Estimated by a model fitted to DFT

TiN (100)/Cr3Si (100) interface by ML-r2SCAN+rVV10 -> W_sep 2.62 J m-2
TiSi2 (001) (Fddd)/NbO (110) interface by ML-r2SCAN+rVV10 -> W_sep 2.59 J m-2
ScRh3 (110)/Na2S (110) interface by ML-r2SCAN+rVV10 (remark: this method failed a lab check: work of separation) -> W_sep 1.26 J m-2
VP (10-10)/AuZn (100) interface by ML-r2SCAN+rVV10 -> W_sep 2.08 J m-2
I-4 Zr3Te(100) on Pbam PbZrO3(001) by ML-r2SCAN+rVV10 (remark: this method failed a lab check: work of separation) -> W_sep 2.19 J m-2
ZrB2 (10-11)/SiO2 (101) (I-42d) interface by ML-r2SCAN+rVV10 (remark: this method failed a lab check: work of separation) -> W_sep 2.35 J m-2
Fm-3m Co2FeAl(110) on I4/mmm Cs2HgO2(110) by ML-r2SCAN+rVV10 (remark: this method failed a lab check: work of separation) -> W_sep 1.48 J m-2
BaH2 (001)/InSe (0001) (P-6m2) interface by ML-r2SCAN+rVV10 -> W_sep 0.38 J m-2
TiB (001)/GaO2H (100) interface by ML-r2SCAN+rVV10 (remark: this method failed a lab check: work of separation) -> W_sep 1.45 J m-2
caesium chloride-structured RuSi (110) with a Co (0001) overlayer by ML-r2SCAN+rVV10 (remark: this method has passed no lab check, and failed one on pairs that react) -> W_sep 3.82 J m-2
Zn (0001)/ZnO (10-10) interface by ML-r2SCAN+rVV10 (remark: this method failed a lab check: work of separation) -> W_sep 1.21 J m-2
Au (111)/Nb3Ge (110) interface by ML-r2SCAN+rVV10 -> W_sep 3.9 J m-2
WSi2 (110)/TiSe2 (0001) interface by ML-r2SCAN+rVV10 -> W_sep 0.95 J m-2
I-42d CuGaS2(110) on Pm-3m CsBr(110) by ML-r2SCAN+rVV10 -> W_sep 0.35 J m-2
CoPt (001)/PtTe2 (0001) interface by ML-r2SCAN+rVV10 -> W_sep 1.89 J m-2
Ti5Si4 (001)/KBr (100) interface by ML-r2SCAN+rVV10 (remark: this method failed a lab check: work of separation) -> W_sep 0.88 J m-2
FeRh (100)/TaN (10-11) (P-6m2) interface by ML-r2SCAN+rVV10 -> W_sep 4.08 J m-2
B-terminated aluminium diboride-structured ZrB2 (0001) with a Ba (110) overlayer by ML-r2SCAN+rVV10 (remark: this method has passed no lab check, and failed one on pairs that react) -> W_sep 3.19 J m-2
Ta2Ni (110)/DyNiSb (110) interface by ML-r2SCAN+rVV10 (remark: this method failed a lab check: work of separation) -> W_sep 3.41 J m-2
PrBr3 (11-20)/Li3Sb (100) interface by ML-r2SCAN+rVV10 -> W_sep 0.5 J m-2
NbSb2 (10-1)/Mo5Ge3 (101) interface by ML-r2SCAN+rVV10 -> W_sep 2.12 J m-2
Ir3Si (110)/Bi2Al4O9 (001) interface by ML-r2SCAN+rVV10 (remark: this method failed a lab check: work of separation) -> W_sep 1.42 J m-2
Fm-3m Rh(110) on Fdd2 Ag2O3(010) by ML-r2SCAN+rVV10 (remark: this method failed a lab check: work of separation) -> W_sep 4.28 J m-2
YPt3 (100)/ZrOS (100) interface by ML-r2SCAN+rVV10 (remark: this method failed a lab check: work of separation) -> W_sep 2.54 J m-2
LaCrO3 (001)/YAlO3 (001) interface by ML-r2SCAN+rVV10 -> W_sep 3.51 J m-2
V3Ge (110)/Ti2InN (0001) interface by ML-r2SCAN+rVV10 -> W_sep 4.23 J m-2
ScSb (100)/monoclinic Ga2O3 (100) interface by ML-r2SCAN+rVV10 (remark: this method failed a lab check: work of separation) -> W_sep 0.56 J m-2
LaSe (100)/SrMg2As2 (10-11) interface by ML-r2SCAN+rVV10 (remark: this method failed a lab check: work of separation) -> W_sep 0.96 J m-2
B6O (01-12)/CaTiO3 (010) interface by ML-r2SCAN+rVV10 -> W_sep 2.7 J m-2
Zr2Se (100)/TbZn (110) interface by ML-r2SCAN+rVV10 -> W_sep 1.95 J m-2
Nb2Se3 (10-1)/ScNi2 (100) interface by ML-r2SCAN+rVV10 -> W_sep 1.88 J m-2
FeAl6 (001)/MgF2 (110) interface by ML-r2SCAN+rVV10 (remark: this method failed a lab check: work of separation) -> W_sep 0.76 J m-2